ML estimates.

Within ML-r2SCAN+U, MoCr<sub>2</sub>O<sub>8</sub> (No. 8) is found to have a predicted bandgap energy of 1.17 eV.
Within ML-r2SCAN+rVV10 with HSE06 band edges, P-3m1 Ta2C(0001) on C2/c GdNbO4(110) (remark: this method failed a lab check; 4f levels left out) is found to have a φ<sub>Bn</sub> of 1.01 eV.
A neutral Ti vacancy (VTi) in TiLu<sub>4</sub>S<sub>8</sub> (No. 12) (Ti-rich conditions) was studied in ML-DFT-r2SCAN, where its defect formation energy equals 7.55 eV.
Within ML-r2SCAN+rVV10 with HSE06 band edges, the Hf<sub>3</sub>AlN(001)/AcOBr(001) contact (remark: this method failed a lab check) is found to have a φ<sub>Bn</sub> of 0.92 eV.